Machine-learning estimates, not calculations

formula & method & remark & work of separation [J/m^2] \\
\hline
BaAg$_5$(11$\bar{2}$1) (P6/mmm)/Ru(0001) (P6$_3$/mmc) & estimated r²SCAN+rVV10 & - & 2.56 \\
BaPd(010) (Cmcm)/MnPt(101) (P4/mmm) & estimated r²SCAN+rVV10 & - & 1.51 \\
PdCoO$_2$(01$\bar{1}$2) (R$\bar{3}$m)/Ag(100) (Fm$\bar{3}$m) & estimated r²SCAN+rVV10 & - & 1.64 \\
P-3m1 PtTe2(0001) on P63/mmc WB2(0001) & estimated r²SCAN+rVV10 & - & 2.13 \\
LiTl(111) (Pm$\bar{3}$m)/AlF$_3$(10$\bar{1}$1) (R$\bar{3}$c) & estimated r²SCAN+rVV10 & this method failed a lab check: work of separation & 1.09 \\
CoSi$_2$(111) (Fm$\bar{3}$m)/SrIn$_2$O$_4$(101) (Pnma) & estimated r²SCAN+rVV10 & this method failed a lab check: work of separation & 1.62 \\
NbIr(101) (P4/mmm)/BeTe(110) (F$\bar{4}$3m) & estimated r²SCAN+rVV10 & this method failed a lab check: work of separation & 1.89 \\
AuSn(0001) (P6$_3$/mmc)/YB$_2$(11$\bar{2}$0) (P6/mmm) & estimated r²SCAN+rVV10 & - & 2.67 \\
Tm(0001) (P6$_3$/mmc)/Ga$_2$O$_3$(0001) (R$\bar{3}$c) & estimated r²SCAN+rVV10 & this method failed a lab check: work of separation & 3.16 \\
Pmmn Ag3Sn(001) on Pmmn RuB2(100) & estimated r²SCAN+rVV10 & - & 2.42 \\
I4/m Ti5Se4(110) on P-62m Pt2Ge(10-11) & estimated r²SCAN+rVV10 & - & 1.91 \\
YSi$_2$(001) (I4$_1$/amd)/Ca$_2$AsI(10$\bar{1}$4) (R$\bar{3}$m) & estimated r²SCAN+rVV10 & this method failed a lab check: work of separation & 0.74 \\
NdZn(110) (Pm$\bar{3}$m)/RbHoSe$_2$(10$\bar{1}$4) (R$\bar{3}$m) & estimated r²SCAN+rVV10 & this method failed a lab check: work of separation & 1.1 \\
Pnma Co2Si(100) on Pm-3m TbHg(110) & estimated r²SCAN+rVV10 & - & 3.47 \\
In(101) on Ta-terminated Ta$_2$B(001) & estimated r²SCAN+rVV10 & this method has passed no lab check, and failed one on pairs that react & 2.6 \\
Mo$_5$Si$_3$(101) (I4/mcm)/HfIr$_3$(111) (Pm$\bar{3}$m) & estimated r²SCAN+rVV10 & - & 5.17 \\
V$_8$N(110) (P4$_2$/mnm)/Ag(100) (Fm$\bar{3}$m) & estimated r²SCAN+rVV10 & - & 3.03 \\
CoSi$_2$(111) (Fm$\bar{3}$m)/LiTl(111) (Pm$\bar{3}$m) & estimated r²SCAN+rVV10 & - & 1.67 \\
Pt$_3$Ge(101) (I4/mcm)/FeNi(101) (P4/mmm) & estimated r²SCAN+rVV10 & - & 3.8 \\
BaAg$_5$(10$\bar{1}$0) (P6/mmm)/ZrN(100) (Fm$\bar{3}$m) & estimated r²SCAN+rVV10 & - & 1.46 \\
C2/m TaSb2(20-1) on I4/mcm TiSb2(112) & estimated r²SCAN+rVV10 & - & 1.23 \\
FeAs$_2$(101) (Pnnm)/Cu$_2$ZnGeTe$_4$(001) (I$\bar{4}$) & estimated r²SCAN+rVV10 & - & 1.32 \\
CuTe(001) (Pmmn)/Ba$_2$ZrO$_4$(001) (I4/mmm) & estimated r²SCAN+rVV10 & this method failed a lab check: work of separation & 0.39 \\
P4/mmm TaRu(110) on Fd-3m ZnGa2O4(100) & estimated r²SCAN+rVV10 & this method failed a lab check: work of separation & 3.28 \\